Machine-learning estimates, not calculations

- monoclinic HfO2 [P21/c], W_Hf-Li_i complex: ML-predicted HSE06 (remark: shallow levels aren't counted) transition level below conduction band (-2/-3) 0.14 eV
- 4H-SiC, O_C substitutional defect paired with the Zn-on-C substitution at nearest-neighbour distance: ML-HSE06 (remark: shallow levels aren't counted) location of ε(0/-2) above the valence band edge 2.87 eV
- quartz-type GeO2, nearest-neighbor pair of iron substituting for germanium and carbon on the germanium site: estimated HSE06 charge-neutral pair binding energy 0.47 eV
- wurtzite GaN, first-neighbour pair formed by Cd on the Ga sublattice and Cr at an interstitial site: ML-estimated HSE06 (remark: shallow levels aren't counted) +1/0 level below the conduction band minimum 0.97 eV
- Hf0.5Zr0.5O2 in hafnia's polar orthorhombic form, with Hf and Zr in alternate (001) planes, Br occupying one O site next to N occupying one O site: ML-estimated HSE06 reaction energy gain for Br_O(+1) + N_O(+1) → Br_O–N_O(+2) 0.49 eV
- cubic Y2O3 [Ia-3], beryllium atom occupying an yttrium site paired with hafnium in place of one yttrium atom: ML-estimated HSE06 (remark: shallow levels aren't counted) transition level above valence band (0/-1) 5.24 eV
- rutile SnO2 [P42/mnm], Al_Sn-Si_Sn pair: ML-estimated HSE06 (remark: shallow levels aren't counted) +1/0 level, VBM-referenced 0.58 eV
- monoclinic ZrO2 [P21/c], Hf on Zr's site next to interstitial Ni: ML-predicted HSE06 pair binding energy (Hf_Zr(0) + Ni_i(+2) → Hf_Zr–Ni_i(+2)) 0.01 eV
- sapphire (Al2O3), N_O substitution beside Be on the Al site: estimated HSE06 (remark: shallow levels aren't counted) energy of the +1/0 transition above the valence band top 2.02 eV
- beta-gallium oxide, Lu substituting for Ga adjacent to interstitial vanadium: ML-HSE (remark: shallow levels aren't counted) (+/0) defect level above the top of the valence band 3.9 eV
- La2O3, As interstitial [+5], hexagonal: ML-predicted r2SCAN migration energy 2.07 eV
- hexagonal BN, rhenium atom occupying a boron site paired with a Sc_B substitution: ML-estimated HSE06 (remark: shallow levels aren't counted) position of the +1/0 level above the VBM 3.13 eV